Estimates, from a fitted model

Columns: ML-estimated highest phonon frequency [cm^-1]; ML-estimated shear modulus G [GPa]; ML-estimated atomic volume [Å³ per atom]
PdO12 | 1280, 11.5, 14.01
PbTlCO3F | 1371, 15.8, 16.20
Mg2As1.8Nb0.2O7 | 1006, 49.0, 12.24
RhPS (P213, No. 198) | 473, 108, 14.96
BiFe2Te2 | 230, 18.4, 23.3
KLi0.09N2.91 | 2075, 11.6, 16.60
NaMg2IO6 | 731, 56, 11.35
CdSi2O5 (P-1, No. 2) | 1062, 65, 10.69
InAs0.36P0.64 | 321, 32.4, 26.2
K1.98Cd0.02PtBr6 | 248, 7.0, 30.5
K4FeP3F21 | 878, 9.9, 14.57
La0.57Pb0.43MnO3 | 627, 73, 11.92
Zn4GdB3O10 | 1231, 44.5, 11.14
Bi4Al3YO12 | 801, 54, 13.07
C6Cl4S2 (P21/c) | 1482, 4.80, 18.57
AgIn5S7.96Se0.04 | 357, 21.9, 22.8